Estimates, from a fitted model

For each compound: ML-estimated formation enthalpy [eV per atom]; ML-estimated incompressibility [GPa]; ML-estimated volume per atom [Å³]; ML-estimated shear modulus [GPa]; ML-estimated Young's modulus [GPa]
TeO: -0.8 33.5 18.92 24.0 58
AlMo2 intermetallic: -0.20 208 15.17 112 281
FeAg2SnSe4 (iron silver tin selenide): -0.31 48.0 25.8 14.7 40.2
Lu7Ag10 intermetallic: -0.30 84 21.0 33.1 91
ZrSb3 (zirconium antimonide): -0.53 79 25.0 41.0 106
Ge2 Rb2 Te5: -0.53 13.8 36.9 7.3 18.9
NiH2S2: -0.33 29.8 13.14 19.1 48.2
Co1 S5 Se2 [Pbcn, orthorhombic]: -0.16 18.2 22.3 12.5 31.3
ZnW6O13 (zinc tungsten oxide): -2.0 213 11.24 80 211
Br1 F2 In1: -2.1 24.5 20.0 14.6 35.8
F4 H1 La1: -3.6 65 12.64 24.8 65
SrCe0.84Y0.16O2.975: -3.5 112 15.53 56 145
Co3 Kr2 Ti3: -0.48 122 14.96 47.7 128
CeGa: -0.65 57 26.1 31.0 79
Bi0.3La3.7Ni3O9.78: -2.6 150 12.12 60 156
Ta2Si: -0.54 221 16.02 128 322
Cs2CuF4 (cesium copper fluoride): -2.6 27.1 20.0 12.0 32.1
MnSi2As6Pd3O23: -1.6 53 13.50 30.5 77
Fe3 Na4 Nb1 O27 S6: -1.9 44.0 12.73 28.8 70
RbGaF4: -3.1 46.9 14.89 26.6 67
Br2 Mn1 O6: -0.43 21.5 15.12 15.8 39.0
Ge1.01Te0.25S0.75: -0.28 37.4 23.0 17.6 44.4
Au3S5 (gold sulfide): 0.01 31.1 21.7 14.1 36.5
CaPb2 intermetallic: -0.45 37.3 29.9 14.4 37.3